| Crystal | Space group | Case | Theory | Remark | Result |
|---|---|---|---|---|---|
| As48Sb17Te26Se9 glass | - | - | ML-r2SCAN with HSE06's shift | a learned potential made the glass; this method failed a lab check | predicted Tauc gap 0.65 eV |
| hexagonal Zr21Sb3AsP7 | P63mc | (10-10)-oriented surface | ML-r2SCAN meta-GGA | - | surface energy 1.58 J/m² |
| monoclinic K3VO10S2 | P21 | oxygen vacancy (Vac_{O}) diffusion, ion charge: -2, path: the easiest | ML-r2SCAN on a learned potential's paths | - | migration barrier 0.59 eV |
| orthorhombic In3YNaCsCl8 | Pmn21 | - | ML-PBEsol+U | - | electronic permittivity 3.78 |
| CaTi0.75Sn0.25O3/Ag0.5K0.5TaO3 heterostructure (substrate: LaGaO3(001)) | - | - | an ML model of a dielectric-dependent hybrid+SOC | this method failed a lab check | electron barrier from the first layer into the second -0.27 eV |
| orthorhombic MgSiAl | Pnma | (2 0 1)-oriented surface | ML-r2SCAN meta-GGA | - | surface energy 0.78 J/m² |
| tetragonal RhGa10In2Mn2Sc4Y3 | I4mm | - | ML-r2SCAN meta-GGA | - | energy of formation -0.63 eV per atom |
| monoclinic C10H8Dy2N4O14S | C2/c | - | ML-r2SCAN meta-GGA | - | static permittivity 6.34 |
| HfGe2 on a GaAs (001) substrate | - | - | ML-r2SCAN meta-GGA | - | interface energy 0.23 J/m² |
| trigonal As4Br3ClF8 | P-3m1 | - | ML-G0W0 with spin-orbit coupling | - | predicted band gap 5.82 eV |
| In0.0625Al0.9375As0.75Sb0.25/In0.25Al0.75As on InP(001) | - | - | ML-HSE06+SOC | this method failed a lab check | electron barrier from the first layer into the second 0.02 eV |
| triclinic NTeS2 | P1 | 300 K | ML-r2SCAN+rVV10 | - | isotopically pure lattice thermal conductivity 0.79 W/(m K) |
| trigonal SnGa5Y3O14 | P321 | (10-10)-oriented surface | ML-r2SCAN+rVV10 | - | ionization potential 6.74 eV |
| rhombohedral CdSb2Te4 | R-3m | - | ML-r2SCAN+rVV10 | - | shear modulus 18.4 GPa |
| hexagonal AlZr6Te2 | P-62m | (30-31)-oriented surface | ML-RPBE | - | adsorption energy of N by RPBE -2.82 eV |
| 79.8TeO2–15.6Nb2O5–4.6TiO2 glass (mol%) | - | - | ML-r2SCAN+rVV10 | a learned potential made the glass | density 5.22 g/cm³ |
| amorphous Sb30Sn13Te36Se21 | - | - | ML-r2SCAN+rVV10 | a learned potential made the glass | density 5.76 g/cm³ |
| Al2Sn2As21P7 | I-4 | - | ML-r2SCAN meta-GGA | - | shear modulus 19.0 GPa |
| monoclinic Ti2Sc3O8 | C2 | - | ML-r2SCAN+U and HSE06 | - | electronic permittivity 4.68 |
| ScPd8Cu4 | I4/mmm | - | ML-r2SCAN meta-GGA | - | plasma frequency 4.02 eV |
| orthorhombic AgSbSe | Pnma | antisite antimony on the silver sublattice | ML-r2SCAN+rVV10 with HSE06 band edges | further charges may be stable | transition level above valence band (+1/0) 0.32 eV |
| hexagonal Ag2Y | P6/mmm | - | ML-r2SCAN meta-GGA | - | resistivity at 300 K 16.7 μΩ cm |
| orthorhombic In10HfY | Pmmm | - | ML-r2SCAN meta-GGA | - | energy of formation -0.17 eV per atom |
| Ra2TeSe | R-3m | (11-23) surface, from the bulk band edges | ML-r2SCAN+rVV10 | - | ionization potential 4.47 eV |